Machine-learning estimates for materials that may not exist (not simulated directly)

When a-W–Ga–Se (47 at.% W, 40 at.% Ga and 13 at.% Se) is calculated with ML-r2SCAN+rVV10 (remark: a learned potential made the glass), the density is 11.92 g/cm³. We ran ML-r2SCAN+rVV10 on 2L-GeOCl (remark: this method failed a lab check) and found that its work of separation is 0.211 J/m². We ran ML-r2SCAN with HSE06's shift on amorphous hafnium silicon zirconium oxide (Si/(Hf+Si+Zr) = 0.2, Zr/(Hf+Si+Zr) = 0.05) (remark: a learned potential made the glass; this method failed a lab check) and found that its estimated Tauc gap is 5.59 eV. When Cs₂UI₂Cl₄ (I4/mmm, tetragonal) is calculated with ML-HSE, the estimated band gap is 3.13 eV. We ran ML-r2SCAN+rVV10 on a-WZrOx (W:Zr = 80:20) (remark: a learned potential made the glass) and found that its density is 5.35 g/cm³. We ran ML-r2SCAN+rVV10 on bilayer Cu2Cl5 (remark: this method failed a lab check) and found that its work of separation is 0.240 J/m². We ran ML-r2SCAN with hybrid band edges on amorphous Si0.9Hf0.1O2 on monolayer MoS2 (remark: a learned potential made the glass; this method failed a lab check) and found that its electron barrier is 3.13 eV. We ran ML-r2SCAN+rVV10 on the palladium(100)/single-layer WSSe (S side down) contact and found that its unrelaxed work of separation is 1.50 J/m². We ran ML-r²SCAN on the Ti_Au + Au_Ti antisite pair in Ti₅Pt₄Au (P4/mmm, tetragonal) (charge: 0) and found that its energy to exchange two nearby atoms is 0.91 eV. When a-NbAlTaPOx (Nb:Al:Ta:P = 76:10:7:7) is calculated with ML-r2SCAN with HSE06's shift (remark: a learned potential made the glass; this method failed a lab check), the estimated Tauc gap is 4.23 eV. When titanyl nitrate (112) (I4̄, tetragonal) is calculated with ML-r2SCAN+rVV10, the ionization potential is 8.45 eV. We ran ML-r2SCAN+rVV10 on monolayer SnO on Co(10-10) and found that its unrelaxed work of separation is 1.62 J/m².